Output of a DFT surrogate for real and hypothetical materials.

[ML-r2SCAN] Hf2MoSi2 (space group P4/mbm): states at Fermi level with spin-orbit coupling = 0.251 per eV per atom
[ML-r2SCAN] orthorhombic Y₂ZnIn₃ (space group Fmmm) (remark: probably metallic, and in good metals electrons carry most of the heat): minimum lattice thermal conductivity = 0.626 W/(m K)
[ML-r2SCAN] NdSc3Ga4As6Ir2O24 (space group R-3): highest polar longitudinal frequency = 826 cm-1
[ML-r2SCAN] tetragonal La₂Pt₃Si₄Sn (space group P4̄m2): interband ε2 (5 eV) = 8.9
[ML-r2SCAN] PPt9Al2 (space group Immm): lowest plasma frequency = 2.71 eV
[ML-r2SCAN] tetragonal HfAl₃Co₁₁Ni₉ (space group P4/mmm): log moment slope with log volume = 0.77
[ML-r2SCAN] rhombohedral strontium carbodiimide (space group R3̄m), T = 300 K: median speed (heat carriers) = 3.00 km/s
[ML-r2SCAN] tetragonal Sr₃CaMg₂BiH₉ (space group P4̄m2): estimated least direct gap = 1.99 eV
[ML-r2SCAN shifted to the HSE06 gap] rhombohedral K₂AgAl₃F₁₂ (space group R3m): onset of direct absorption at 1 per μm = 7.30 eV
[ML-r2SCAN] monoclinic La₅ZrAs₆ (space group C2/m): elastic constant (C13) = 54 GPa
[ML-r2SCAN] orthorhombic Sc₃ZnN (space group Imma): states at Fermi level = 0.092 per eV per atom
[ML-r2SCAN + spin-orbit coupling] monoclinic C₁₂H₉I₂N₃Pb (space group Cc): r2SCAN gap with the coupling = 1.71 eV
[ML-r2SCAN + spin-orbit coupling] orthorhombic Ba₂MnPuS₅ (space group Cmc2₁): conduction spin splitting coefficient α = 0.1154 eV Å
[ML-r2SCAN] cubic MnY₆Co (space group F4̄3m): mean interband ε2 from 800 to 2500 nm = 33.4
[ML-HSE06] rhombohedral P₂TeS₆ (space group R3), N_S (remark: further charges may be stable): transition level below conduction band (0/-1) = 1.60 eV
[ML-HSE06 + spin-orbit coupling] Si₀.₀₆₂₅Ge₀.₉₃₇₅–In₀.₃₇₅Ga₀.₆₂₅P heterointerface (substrate: In₀.₃₇₅Al₀.₆₂₅As(001)): estimated first layer's gap = 0.392 eV